Approximate values from a learned model for materials that may not exist (not calculations)

crystal & space group & functional & maximum thin-film energy harvesting figure of merit [GPa] \\
\hline
Ca3(PO4)H3 & P1 & ML-r2SCAN & 2.1 \\
MoS$_4$Tl$_2$ & I$\bar{4}$3m & ML-r2SCAN & 3.8 \\
Mn2HgSiTe2S2 & C2 & ML-r2SCAN & 0.9 \\
LiCuAl2S4 & Pmn21 & ML-r2SCAN & 0.8 \\
InPSe3S & P1 & ML-r2SCAN+rVV10 and r2SCAN & 0.6 \\
MgTiNi2P2 & I-42d & ML-r2SCAN & 0.6 \\
AgSScSe & P2$_1$ & ML-r2SCAN & 1.0 \\
CdCu$_2$S$_2$SiTe$_2$ & C2 & ML-r2SCAN & 0.3 \\
Mg$_4$Nb$_6$Pt$_3$Ru$_3$Sn$_8$ & P3 & ML-r2SCAN & 1.8 \\
GaNaSi & F$\bar{4}$3m & ML-r2SCAN & 0.3 \\
Be$_3$S$_8$Sr$_2$Zn$_3$ & Fdd2 & ML-r2SCAN & 0.5 \\
B$_2$BaF$_2$O$_3$ & P31m & ML-r2SCAN & 2.0 \\
La$_{12}$Lu$_8$O$_{45}$Sr$_{15}$ & P4bm & ML-r2SCAN & 0.1 \\
C$_4$H$_7$KS$_6$ & Cc & ML-r2SCAN+rVV10 and r2SCAN & 0.1 \\
O$_9$YZn$_4$ & P1 & ML-r2SCAN and PBEsol+U & 9.6 \\
Ca$_2$NbO$_6$Y & R32 & ML-r2SCAN & 3.5 \\
BCaCoO$_4$ & Ccc2 & ML-r2SCAN & 3.9 \\
B$_{12}$C$_2$Si & Cm & ML-r2SCAN & 1.5 \\
Ce(HCO2)3 & R3m & ML-r2SCAN+U and HSE06 & 2.4 \\
CdIn$_2$SSe$_2$Te & C2 & ML-r2SCAN & 0.7 \\
ordered Hg$_{0.5}$Mg$_{0.5}$S & Cm & ML-r2SCAN & 2.7 \\
C$_3$Cs$_2$O$_9$Sr$_2$ & I2$_1$3 & ML-r2SCAN & 0.0 \\
AgBi5S8 & F-43m & ML-r2SCAN+rVV10 and r2SCAN & 0.0 \\
Mo$_2$NbO$_9$ & Cmc2$_1$ & ML-r2SCAN+U+rVV10 and HSE06 & 4.7 \\